Estimated by a model fitted to DFT

Within ML-predicted r2SCAN+rVV10, I41/amd Sn(101) on Fm-3m YH2(110) is found to have a work of separation of 1.54 J/m².
P4/mmm Sr<sub>2</sub>Nb<sub>5</sub>O<sub>9</sub>(001) with a Fm-3m Au(111) overlayer was studied in ML-predicted r2SCAN+rVV10, where its work of separation equals 1.63 J/m².
Within ML-predicted r2SCAN+rVV10, P6<sub>3</sub>/mmc Ti<sub>2</sub>GaC(0001) with an I4<sub>1</sub>/amd YSi<sub>2</sub>(103) overlayer is found to have a work of separation of 3.65 J/m².
Within ML-predicted r2SCAN+rVV10, P4/mmm MnAl(001) with a P4/mmm TiAl(110) overlayer is found to have a work of separation of 4.26 J/m².
Pmc2<sub>1</sub> AlInN<sub>2</sub>(110) [wurtzite (10-10)] with a P4mm BaTiO<sub>3</sub>(110) overlayer was studied in ML-predicted r2SCAN+rVV10, where its work of separation equals 2.02 J/m².
Im-3m V(100) on Fm-3m SrF2(110) was studied in ML-predicted r2SCAN+rVV10 (remark: this method failed a lab check: work of separation), where its work of separation equals 0.81 J/m².
R-3c AlF<sub>3</sub>(0001) with a P6<sub>3</sub>/mmc BaAgSb(0001) overlayer was studied in ML-predicted r2SCAN+rVV10, where its work of separation equals 0.97 J/m².
P-3m1 Ta<sub>2</sub>C(01-11) with an I4/m Ti<sub>5</sub>Te<sub>4</sub>(110) overlayer was studied in ML-predicted r2SCAN+rVV10, where its work of separation equals 1.81 J/m².
Within ML-predicted r2SCAN+rVV10, R-3c Fe2O3(01-12) on Pnma Ca2SiO4(010) is found to have a work of separation of 1.46 J/m².
Pnma Ba<sub>3</sub>GeO(010) with an I4<sub>1</sub>md NbP(001) overlayer was studied in ML-predicted r2SCAN+rVV10 (remark: this method failed a lab check: work of separation), where its work of separation equals 1.31 J/m².
Pnma La<sub>2</sub>TiO<sub>5</sub>(100) with an I4/mmm Pt<sub>2</sub>Si(100) overlayer was studied in ML-predicted r2SCAN+rVV10 (remark: this method failed a lab check: work of separation), where its work of separation equals 1.71 J/m².
Imm2 Cu2SnTe3(010) on Pm-3n Nb3Au(110) was studied in ML-predicted r2SCAN+rVV10, where its work of separation equals 2.66 J/m².
Within ML-predicted r2SCAN+rVV10, Cc Cu<sub>2</sub>GeS<sub>3</sub>(010) with a P-42<sub>1</sub>c Pd<sub>4</sub>Se(100) overlayer (remark: this method failed a lab check: work of separation) is found to have a work of separation of 2.13 J/m².
R-3m CuFeO<sub>2</sub>(01-12) with an Im-3m V(100) overlayer was studied in ML-predicted r2SCAN+rVV10 (remark: this method failed a lab check: work of separation), where its work of separation equals 3.09 J/m².
Within ML-predicted r2SCAN+rVV10, P4<sub>1</sub>32 Ta<sub>3</sub>Al<sub>2</sub>C(100) with a P6/mmm ThNi<sub>2</sub>(10-11) overlayer is found to have a work of separation of 3.9 J/m².
Within ML-predicted r2SCAN+rVV10, Fd-3m ZnAl<sub>2</sub>O<sub>4</sub>(110) with an Ia-3 In<sub>2</sub>O<sub>3</sub>(110) overlayer is found to have a work of separation of 1.8 J/m².
P6<sub>3</sub>/mmc Co(10-10) with a Fm-3m TaC(100) overlayer was studied in ML-predicted r2SCAN+rVV10, where its work of separation equals 2.76 J/m².
P63/mmc Hf(10-11) on Cmcm InPO4(112) was studied in ML-predicted r2SCAN+rVV10 (remark: this method failed a lab check: work of separation), where its work of separation equals 2.96 J/m².
Within ML-predicted r2SCAN+rVV10, P6<sub>3</sub>/m Sr<sub>3</sub>GaN<sub>3</sub>(10-11) with a P4/mmm NbRu(101) overlayer (remark: this method failed a lab check: work of separation) is found to have a work of separation of 1.64 J/m².
Fm-3m NbC(100) with a Fm-3m Cu(100) overlayer was studied in ML-predicted r2SCAN+rVV10, where its work of separation equals 2.34 J/m².
P6<sub>3</sub>/mmc Be(0001) with a P4/mbm YB<sub>4</sub>(100) overlayer was studied in ML-predicted r2SCAN+rVV10, where its work of separation equals 2.1 J/m².
P2<sub>1</sub>2<sub>1</sub>2<sub>1</sub> ZnO<sub>2</sub>H<sub>2</sub>(001) with a Fm-3m TaN(100) overlayer was studied in ML-predicted r2SCAN+rVV10 (remark: this method failed a lab check: work of separation), where its work of separation equals 1.35 J/m².
I4<sub>1</sub>/amd YSi<sub>2</sub>(103) with a P6<sub>3</sub>/mmc TiSe(10-10) overlayer was studied in ML-predicted r2SCAN+rVV10, where its work of separation equals 1.15 J/m².
Pm-3m RbCaF<sub>3</sub>(100) with a P6<sub>3</sub>/mmc La(0001) overlayer was studied in ML-predicted r2SCAN+rVV10 (remark: this method failed a lab check: work of separation), where its work of separation equals 0.64 J/m².